| compound | space group | case | method | E$_{vac}$ − E$_{VBM}$ [eV] |
|---|---|---|---|---|
| K2Rb2HfTiO6 | P-1 | (1-20) surface | ML-r2SCAN+rVV10 | 3.8 |